# Surrogate-model predictions for possibly hypothetical materials (not calculations)

| compound | symmetry | method | predicted gap slope with log volume [eV] |
|---|---|---|---|
| orthorhombic YCl | Pbcm | ML-r2SCAN+rVV10 | -0.06 |